These calculated values have been blurred a little, so none is exact

tetragonal rutile O2Sn, tin-site tantalum next to a missing tin atom (Ta_Sn–v_Sn); approximate DFT-HSE06 (remark: Ta_Sn–v_Sn(+2) can rearrange into a lower defect; the host may rearrange around Ta_Sn–v_Sn(+2); a lower state of Ta_Sn–v_Sn(+2) may be missing; Ta_Sn–v_Sn can rearrange into a lower defect; v_Sn(0) can rearrange into a lower defect; the host may rearrange around v_Sn(0); v_Sn can rearrange into a lower defect); Eb (positive if bound) for Ta_Sn⁺ + v_Sn⁰ + h⁺ → (Ta_Sn-v_Sn)²⁺: 2.54 eV
Si-I, gold substitutional next to a lithium interstitial (Au_Si–Li_i); approximate DFT-HSE06; Eb (positive if bound) for Au_Si⁻ + Li_i⁺ + e⁻ → (Au_Si-Li_i)⁻: 1.18 eV
argutite (GeO2), oxygen-site nitrogen next to germanium-site silicon (N_O–Si_Ge); approximate DFT-HSE06; Eb (positive if bound) for N_O⁰ + Si_Ge⁰ → (N_O-Si_Ge)⁰: -0.32 eV
monoclinic HfO2 in P21/c, F on O's site next to S on O's site; approximate DFT-HSE06 (remark: F_O–S_O(+5) may not be converged; a level of F_O–S_O may be missing); Eb (positive if bound) for F_O⁺ + S_O⁴⁺ → (F_O-S_O)⁵⁺: -0.11 eV
alpha-quartz O2Si in No. 154, silicon-site boron next to silicon-site gallium (B_Si–Ga_Si); approximate DFT-HSE06; Eb (positive if bound) for B_Si⁻ + Ga_Si⁻ → (B_Si-Ga_Si)²⁻: -1.01 eV
3C-SiC in F-43m, N on C's site next to a vacancy of C; approximate DFT-HSE06; Eb (positive if bound) for N_C⁺ + v_C²⁺ → (N_C-v_C)³⁺: -0.82 eV
cubic O3Y2, oxygen-site nitrogen next to a hydrogen interstitial (N_O–H_i); approximate DFT-HSE06; Eb (positive if bound) for N_O⁻ + H_i⁻ → (N_O-H_i)²⁻: -0.15 eV
α-GaN, gallium-site indium next to a missing nitrogen atom (In_Ga–v_N); approximate DFT-HSE06; Eb (positive if bound) for Fermi level at the valence band maximum: 0.15 eV
BN in F-43m, Mg on B's site next to a vacancy of B; approximate DFT-HSE06 (remark: Mg_B–v_B can rearrange into a lower defect); Eb (positive if bound) for Mg_B⁻ + v_B⁻ → (Mg_B-v_B)²⁻: -0.9 eV
sinoite (N2OSi2), silicon-site aluminum next to nitrogen on the oxygen site (Al_Si–N_O); approximate DFT-HSE06; Eb (positive if bound) for neutral defects: 0.33 eV
cubic In2O3, indium-site silicon next to a fluorine interstitial (Si_In–F_i); approximate DFT-HSE06 (remark: Si_In–F_i(0) is lower with its parts further apart; Si_In–F_i can rearrange into a lower defect; F_i can rearrange into a lower defect); Eb (positive if bound) for neutral defects: 2.84 eV
cubic C in No. 227, magnesium substitutional next to an oxygen substitutional (Mg_C–O_C); approximate DFT-HSE06; Eb (positive if bound) for neutral defects: 5.72 eV